# Predictions of a model fitted to DFT

ML-r²SCAN+rVV10 with HSE06 band edges gives Fm-3m LiI(111) on Pnna BiNbO4(010) a conduction-band edge of LiI above that of BiNbO4 of 2.15 eV.

ML-DFT-r2SCAN predicts that Rh3AuZn4 (space group Pmmm, no. 47) has an opaque-surface solar absorptance α_sol of 40.5 %.

ML-DFT-r2SCAN gives Hf3Nb3Cr13Co3 (space group I4/mmm) a mean acoustic wave velocity of 3.45 km/s.

ML-r²SCAN+rVV10 gives SrB2Se4 (space group Cccm, no. 66) an energy offset between the first and second valence bands of 0.009 eV.

ML-DFT-r2SCAN predicts that Nb2Cu6Pd (space group P-3m1, no. 164) has a minimum unscreened plasma frequency of 3.04 eV.

ML-DFT-r2SCAN predicts that the ZrCoI (110) surface (space group F-43m, no. 216) (from the bulk band edges) has an electron affinity (EA) of 3.19 eV.

ML-DFT-r2SCAN predicts that Ca2Zn15Al2 (space group R-3m) has a reflectance at 650 nm of 68.1 %.

ML-DFT-r2SCAN gives Rh3ZnCr2 (space group P-3m1, no. 164) an unscreened plasma energy (minimum over polarisation directions) of 2.32 eV.

ML-r²SCAN with spin–orbit coupling gives Cs3KCd2Sn2 (space group Pm, no. 6) a conduction-band spin splitting of 3.0 meV.

ML-DFT-HSE06 gives Zn4Mn3Hf3O16 (space group R32) an energetic preference for ferromagnetism over the lowest-lying alternative ordering of -2 meV per magnetic atom.

ML-DFT-r2SCAN gives Ba2CaCoO6 (space group Fm-3m, no. 225) a maximum spin moment within an atomic sphere of 1.77 μB.

ML-r²SCAN+rVV10 predicts that Ca(NH3)2(BH4)2 (space group Pnc2, no. 30) has an electron effective mass along c of 1.01 m0.

ML-r²SCAN shifted to the HSE06 gap predicts that Zn3SrF8 (space group Cm, no. 8) has a predicted absorption onset energy minus bandgap of 0.942 eV.

ML-r²SCAN+rVV10 shifted to the HSE06 gap predicts that Rb2TaOBr5 (space group I4mm, no. 107) has an optical absorption edge at 1 μm⁻¹ (direct transitions only) of 3.39 eV.

ML-r²SCAN+rVV10 shifted to the HSE06 gap predicts that C5H5N9O6 (space group P-1) has an optical birefringence at 589 nm of 0.45.

ML-r²SCAN with HSE06 band edges gives a H_i center in CuInRhO4 (space group Imma, no. 74) (in the growth that favours it most) (remark: further charges may be stable) an E_form at the VBM (q = 0) of 1.26 eV.

ML-r²SCAN+rVV10 gives RbYAl4CTeSe5 (space group Cm) a Young's modulus (Y) of 66 GPa.

ML-DFT-HSE06 predicts that a Mo_Cu center in CuC2N3 (space group Cmcm, no. 63) (remark: further charges may be stable) has a (0/−) charge transition level below the CBM of 0.55 eV.

ML-DFT-r2SCAN gives TaLa5Ga4 (space group P4/mmm) a L* (CIELAB colour) of 82.7.

ML-DFT-r2SCAN predicts that YFe2O2 (space group Fddd, no. 70) has an imaginary relative permittivity (2nk) at 633 nm of 7.8.

ML-DFT-HSE06 predicts that DyHSe2Br4 (space group Cc, no. 9) (remark: 4f levels left out) has a predicted band gap with SOC of 2.66 eV.

ML-DFT-r2SCAN gives Sr4Ga3Ag2Mo (space group Immm) a reflectance at 450 nm of 51.6 %.

ML-r²SCAN+U gives La6CuBi6O20 (space group P-4m2, no. 115) a highest LO phonon frequency at Γ of 599 cm⁻¹.

ML-DFT-r2SCAN predicts that Ni2Sn3O8 (space group C2/m, no. 12) (at 300 K) has a median heat-carrier lifetime of 30.3 ps.